hexagonal SrAs(10-10) with a rhombohedral RbSmSe2(10-14) overlayer by ML-r2SCAN+rVV10 with HSE06 band edges (remark: 4f levels left out) -> valence band offset Ev(RbSmSe2) − Ev(SrAs) -1.54 eV
orthorhombic KCuO2(110) with a cubic ZnAl2O4(100) overlayer, coincidence cell 3 by ML-r2SCAN+rVV10 with HSE06 band edges -> valence band offset Ev(ZnAl2O4) − Ev(KCuO2) -0.96 eV
zircon-type HfSiO4(101) with a tetragonal MnF2(100) overlayer by ML-r2SCAN+rVV10 with HSE06 band edges -> valence band offset Ev(MnF2) − Ev(HfSiO4) 0.88 eV
hexagonal BaNiO3(10-10) with a monoclinic LaTaO4(001) overlayer by ML-r2SCAN+rVV10 with HSE06 band edges -> valence band offset Ev(LaTaO4) − Ev(BaNiO3) 0.26 eV
orthorhombic GdAlO3(110) with a rhombohedral RbYS2(0001) overlayer by ML-r2SCAN+rVV10 with HSE06 band edges (remark: 4f levels left out) -> valence band offset Ev(RbYS2) − Ev(GdAlO3) 4.19 eV
tetragonal AlInP2(112) [zincblende (110)] with an orthorhombic ScAlO3(100) overlayer by ML-r2SCAN+rVV10 with HSE06 band edges -> valence band offset Ev(ScAlO3) − Ev(AlInP2) -3.00 eV
Fm-3m SrCl2(110) on Fm-3m PbSe(111) by ML-r2SCAN+rVV10 with HSE06 band edges -> valence band offset Ev(SrCl2) − Ev(PbSe) -3.34 eV
orthorhombic YF3(101) with a palmierite-type Ba3V2O8(0001) overlayer by ML-r2SCAN+rVV10 with HSE06 band edges -> valence band offset Ev(Ba3V2O8) − Ev(YF3) 3.89 eV
BaCuSb(10-10) (P63/mmc) with a hexagonal AlN(11-20) overlayer by ML-r2SCAN+rVV10 with HSE06 band edges -> valence band offset Ev(AlN) − Ev(BaCuSb) -3.32 eV
rhombohedral RbLuSe2(11-20) with a tetragonal SnO2(101) overlayer by ML-r2SCAN+rVV10 with HSE06 band edges -> valence band offset Ev(SnO2) − Ev(RbLuSe2) -2.43 eV
Pbca HfO2(011) on R-3m RbLaO2(10-14) by ML-r2SCAN+rVV10 with HSE06 band edges -> valence band offset Ev(HfO2) − Ev(RbLaO2) -0.53 eV
trigonal CaSb2O6(10-11) with a chalcopyrite CuBS2(101) overlayer by ML-r2SCAN+rVV10 with HSE06 band edges -> valence band offset Ev(CuBS2) − Ev(CaSb2O6) 3.15 eV
rhombohedral MoS2(0001) with a palmierite-type Ba3P2O8(0001) overlayer by ML-r2SCAN+rVV10 with HSE06 band edges -> valence band offset Ev(Ba3P2O8) − Ev(MoS2) -0.10 eV
rhombohedral Al2O3(0001) with a cubic GaSb(110) overlayer, coincidence cell 2 by ML-r2SCAN+rVV10 with HSE06 band edges -> valence band offset Ev(GaSb) − Ev(Al2O3) 3.16 eV
tetragonal Sr3SiO5(110) with a rhombohedral InGaZnO4(11-20) overlayer by ML-r2SCAN+rVV10 with HSE06 band edges -> valence band offset Ev(InGaZnO4) − Ev(Sr3SiO5) -0.91 eV
cubic Ge(110) with a tetragonal Sr3SiO5(101) overlayer, coincidence cell 2 by ML-r2SCAN+rVV10 with HSE06 band edges -> valence band offset Ev(Sr3SiO5) − Ev(Ge) -3.30 eV